ML-DFT-HSE06 predicts that amorphous Al70S30 oxynitride with 22% N (remark: a learned potential made the glass) has an estimated bandgap with tail states of 4.42 eV.

ML-DFT-r2SCAN predicts that amorphous Si62Al30Sc8 oxide (remark: a learned potential made the glass) has an estimated bandgap with tail states of 4.41 eV.

ML-DFT-HSE06 predicts that amorphous Si15S78Te7 (remark: a learned potential made the glass) has an estimated electronic gap not counting tail states of 2.76 eV.

ML-DFT-r2SCAN gives amorphous As65Al26La4Sc5 oxynitride with 24% N (remark: a learned potential made the glass) an estimated bandgap with tail states of 2.77 eV.

ML-DFT-r2SCAN predicts that 51.4SrO-34.3SiO₂-14.3Y₂O₃ glass (mol%) (remark: a learned potential made the glass) has an estimated bandgap with tail states of 4.03 eV.

ML-r2SCAN+D3 gives Si₁₇Ge₁₄As₅Se₆₄ glass (remark: a learned potential made the glass) an estimated electronic gap not counting tail states of 1.93 eV.

ML-r2SCAN+D3 predicts that amorphous Ge22As6Se72 (remark: a learned potential made the glass) has an estimated electronic gap not counting tail states of 1.79 eV.

ML-r2SCAN+D3 gives Sb₃₆As₁₇S₄₇ glass (remark: a learned potential made the glass) an estimated electronic gap not counting tail states of 1.59 eV.